Every entry in this file is a machine-learned estimate of what the listed functional would return, not a calculated or measured result. Some random noise has been added.

The ML-estimated HSE06 value of the binding energy (drop in energy from two distant neutral defects to one neutral pair) for a defect pair in SiGe with a single F interstitial next to the Ag-on-Ge substitution is about 1.29 eV.
Note on a complex of Mo substituting for Ge and the Be_Ge substitutional defect at nearest-neighbour separation in germanium: neutral-state binding energy with ML-estimated HSE06 is -0.1 eV.
Result for the Ca-on-Ge substitution adjacent to substitutional P on the Ge site in SiGe (F-43m), ML-estimated HSE06 level, neutral binding energy (referenced to the two isolated neutral defects, positive if pairing is favoured): about 1.4 eV.
For interstitial Nb at an interface site in the Mo (bcc)/SiGe(110) stack (remark: an idealized interface), we find the ML-estimated r2SCAN interfacial segregation energy (energy at the preferred interface site, taking the semiconductor interior as zero) to be about -2.9 eV.
In the ML-estimated r2SCAN description of NiSi2 on Ge(111) with an interstitial Mo atom at the interface (remark: an idealized interface), the segregation energy (final minus initial energy as the dopant leaves the semiconductor interior for the best interface site) is -3.86 eV.
